A fitted model's guesses.

At the ML-r²SCAN+D3 level, amorphous germanium-antimony-sulfur (12 at.% Ge, 10 at.% Sb and 78 at.% S) (remark: a learned potential made the glass) shows a formation energy of -0.10 eV atom⁻¹.
At the ML-r2SCAN level, a-Si22.1Y10.2Ge2.8O65 (remark: a learned potential made the glass) shows an estimated electronic gap counting tail states of 4.57 eV.
At the ML-r²SCAN+rVV10 level, the CrS2 bilayer (remark: this method failed a lab check) shows an ideal work of separation of 0.387 J/m2.
According to an ML model of a dielectric-dependent hybrid + spin-orbit coupling, the La0.5Y0.5Al0.25In0.75O3/LaScO3 heterojunction, (001) orientation, at the in-plane lattice constant of LaScO3 (remark: this method failed a lab check) has an electron barrier from La0.5Y0.5Al0.25In0.75O3 into LaScO3 of 0.88 eV.
At the ML-r²SCAN+rVV10 with HSE06 band edges level, KLaO2(10-14) covered by Ni3Sn4(001) (remark: this method failed a lab check) shows an n-type barrier height of 2.20 eV.
According to ML-r2SCAN, the (201) face of Pr2BiGe2 (P4/mbm, No. 127) has an E_vac − E_F of 3.68 eV.
According to ML-r²SCAN+rVV10, RbTh2P3 (P-3m1, No. 164) (temperature: 300) has a r2SCAN-BTE orientationally averaged lattice thermal conductivity at room temperature in the isotopically pure limit of 4.4 W/m-K.
According to ML-r²SCAN+rVV10 with HSE06 band edges, P63/mmc Zr(0001) on F-43m BeS(100), fit 2 (remark: this method failed a lab check) has an n-type barrier height of 1.32 eV.
At the ML-RPBE level, the (0001) surface of La5Si3 (P63/mcm) shows an E_ad of O using RPBE of -3.12 eV.
According to ML-r2SCAN, the (11-1) face of Mg8Be3ZnO12 (P2, No. 3) has a VBM depth below vacuum of 5.20 eV.
At the ML-r2SCAN level, a-Si18.1Al13.6B9.5O34.7N24.1 (remark: a learned potential made the glass) shows a static relative permittivity ε_r of 6.72.
At the ML-r²SCAN+rVV10 level, a-Ta17.1Si7.3Zr4Hf2.1O69.5 (remark: a learned potential made the glass) shows an E of 87 GPa.
According to ML-r2SCAN, SiO2/HfO2 (amorphous, oxide dipole layer with Ra/P = 75/25) (remark: a learned potential made the glass; this method failed a lab check; the HfO2 is largely crystalline) has a gate threshold voltage shift of -1.097 V.
According to ML-r²SCAN+rVV10 with HSE06 band edges, a film of HfSe2(0001) on Ba2ZnAs2(010) has a hole barrier from HfSe2 into Ba2ZnAs2 of -0.69 eV.
According to ML-r2SCAN, SrCrU2N5 (Immm, No. 71) has an E_f of -1.36 eV atom⁻¹.
According to ML-r²SCAN+rVV10 with HSE06 band edges, a film of Ag2SO4(011) on Ba4Ta2O9(0001), coincidence cell 2 has a hole barrier from Ag2SO4 into Ba4Ta2O9 of 0.30 eV.
According to ML-r²SCAN+rVV10, a-Ge19Ga10.9Zr5.3O64.9 (remark: a learned potential made the glass) has an E of 80 GPa.
At the ML-r²SCAN+U level, the (001) face of FeSn2AsO8 (P2, No. 3) shows a surface energy σ of 1.34 J/m2.
At the ML-r²SCAN with HSE06 band edges level, a Mo3Ge/GaN(000-1) stack (remark: this method failed a lab check) shows an n-type barrier height of 0.89 eV.
According to ML-r2SCAN, Pd3Au5 (P-4m2, No. 115) has an E_f of -0.08 eV atom⁻¹.
At the ML-r²SCAN+U level, PoB4O6(OH)2Se (P-1, No. 2) (remark: without LO-TO splitting) shows an ω_max(Γ) of 3507 cm^-1.
According to ML-r²SCAN+rVV10, the Sb(0001)/Li2SiO3(100) interface (remark: this method failed a lab check) has a work of separation W_sep of 0.21 J/m2.
According to ML-r²SCAN+rVV10 with HSE06 band edges, Ba3P2O8(0001) covered by AlB2(10-12) (remark: this method failed a lab check) has an n-type barrier height of 4.55 eV.
According to ML-HSE06, Mg3Ga12As14 (P3m1, No. 156) has a clamped-ion dielectric permittivity ε(∞) of 10.2.